# Properties predicted by machine learning for possibly hypothetical materials (not first-principles results)

Calculations on the Al2InSc2 (061) surface in Cmmm with ML-DFT (r2SCAN) yield a surface energy γ of 1.26 J/m². Calculations on a stack of two SnPHO3 monolayers with ML-r2SCAN+rVV10 (remark: this method failed a lab check) yield an ideal work of separation of 0.320 J/m². Calculations on the (01-18) surface of ScZrB2N in R3m with ML-BEEF-vdW, on RPBE's structures yield a H adsorption energy (BEEF-vdW) of -0.88 eV. Calculations on Ga3FeAg in P3m1 with ML-DFT (r2SCAN) yield a shear modulus of 40.9 GPa. Calculations on WCdKTe2Cl3 in R3m with ML-r2SCAN+rVV10 yield a B_0 of 22.4 GPa. With ML-HSE06+SOC, we obtain for the junction between ZnCdSe (Zn fraction 0.5) and indium phosphide, (001) orientation, at the in-plane lattice constant of GaAs (remark: this method failed a lab check) a VBO (Zn0.5Cd0.5Se − InP) of -0.40 eV. Calculations on InAgK2F6 in R-3 with ML-DFT (r2SCAN) yield an E_form of -2.59 eV per atom. With ML-DFT (r2SCAN), we obtain for Au2CaF8 in P4/mcc an E_form of -2.05 eV per atom. Calculations on amorphous Te80Ti12Nb8 oxide with ML-r2SCAN with HSE06's shift (remark: a learned potential made the glass; this method failed a lab check) yield an estimated optical gap E_opt from Tauc extrapolation of 3.54 eV. Calculations on Cu2HfI6 in P-1 with ML-r2SCAN+rVV10 yield an E_form of -0.64 eV per atom. Calculations on Na3B3O8H4 in Cc with ML-DFT (r2SCAN) yield a static k value of 6.09. With ML-DFT (r2SCAN), we obtain for the ScSr–alumina interface (remark: a learned potential made the glass; this method failed a lab check) a gate electrode EWF of 3.23 eV.